ML-r2SCAN+U gives CaNiP2O7 (P-1) (at 300 K) a wavenumber below which vibrational modes carry 90% of the heat current of 261 cm⁻¹.
ML-r2SCAN+SOC predicts that CdSn3Cl8 (R-3m) has a coefficient α of the SOC-induced valence-band spin splitting of 0.0000 eV Å.
ML-DFT-r2SCAN gives Zn₃Cd₃GaMo (#221) a volume scaling exponent of the magnetic moment of 3.92.
ML-DFT-r2SCAN predicts that KBiZnF6 (P-31c) has a hole effective mass in the ab plane of 12.1 m_0.
ML-r2SCAN+rVV10 predicts that Mn₃Zn₈Te₂Se₁₆ (#1) has a degree of transport spin polarisation of 95 %.
ML-DFT-r2SCAN predicts that Ca3Zr2TiSb6 (C2/m) has a reflectivity at the dip wavelength of 34.0 %.
ML-r2SCAN+rVV10 gives V₃InBi₁₆Se₁₆ (#63) an average volume per atom of 29.3 A^3/atom.
ML-DFT-r2SCAN gives CaAgZnSn (#216) a visible light transmittance of a 10 nm film of 26.5 %.
ML-DFT-r2SCAN gives AgAuP₃ (#12) a second-order elastic constant C12 of 42 GPa.
ML-DFT-r2SCAN predicts that Ni₉AlSi₂ (#123) has an imaginary dielectric function ε_2 (interband only) at 3 eV of 10.1.
ML-DFT-HSE06 predicts that C₁₅H₁₅At₂Cu₂N₃O₃ (#2) has a predicted energy gap including spin-orbit interaction of 2.10 eV.
ML-r2SCAN+rVV10 shifted to the HSE06 gap gives C₄HCl₂NO₂ (#14) an E_onset (direct absorption, α = 10/μm) of 3.49 eV.